Approximate values from a learned model for materials that may not exist (not calculations).

With ML-r2SCAN+rVV10 with HSE06 band edges, we obtain for monolayer ZrS3 on Cd(0001) (remark: this method failed a lab check) a barrier height ΦBn of 0.03 eV.
With ML-r2SCAN+U and HSE06, we obtain for WCoLaLiO₆ [P2₁, #4] a static dielectric constant κ of 20.0.
Calculations on a-Al₀.₅₃B₀.₂₈Ca₀.₁₃Si₀.₀₆O₁.₄₆₅ with ML-r2SCAN with HSE06's shift (remark: a learned potential made the glass; this method failed a lab check) yield an estimated Tauc-plot optical bandgap of 6.34 eV.
Calculations on Si on N's site in CaSi7N10 [Pc] with ML-r2SCAN with HSE06 band edges (remark: further charges may be stable) yield a (0/-1) defect level above the top of the valence band of 3.00 eV.
With ML-DFT-r2SCAN, we obtain for the crystalline W₃ScN₄/a-Al₂O₃ interface (remark: a learned potential made the glass) an ideal work of separation with unrelaxed surfaces of 1.48 J/m^2.
Calculations on ordered In₀.₃₇₅Ga₀.₆₂₅As₂ [Aea2, #41] with ML-HSE06 with spin-orbit coupling where it matters, averaged at 300 K, over all directions yield a direction-averaged hole mass from HSE06 of 0.50 m_0.
Calculations on SnMgAs₂ [P4₂/nmc, #137] with ML-HSEsol yield a static dielectric constant κ of 11.5.
Calculations on Ru₅CoFe₅Zn [P4/mmm, #123] with ML-DFT-PBEsol yield a shear modulus G of 122 GPa.